According to ML-r2SCAN+rVV10, the monoclinic Al2O3(100)/orthorhombic Cs2P3(001) interface (remark: this method failed a lab check) has a work of separation per unit area of 0.17 J/m^2.

At the ML-r2SCAN with HSE06 band edges level, a Se-site vacancy (VSe) in AgInSe2 [I-42d] (in the growth that favours it most) (remark: further charges may be stable) shows a formation energy (EF = Eg/2) of 1.60 eV.